formula; functional; remark; real part of the refractive index at 633 nm
zinc indium silicon tin oxide glass (In/(Zn+In+Si+Sn) = 0.21, Si/(Zn+In+Si+Sn) = 0.12, Sn/(Zn+In+Si+Sn) = 0.09); ML-r2SCAN with HSE06's shift; "a learned potential made the glass; this method failed a lab check"; 1.982